Estimates, from a fitted model

For each compound: ML-estimated electron affinity E_A [electronvolts]; ML-estimated energy of formation [eV/at.]
GeP2O16C6Cl2 (space group C2/c): 3.22, -1.50
MnI4Br2: 4.43, -0.44
WHf3N6: 3.36, -1.34
Al2K6Cs9P7: 0.92, -0.54
Mg4GeO6: 1.68, -2.85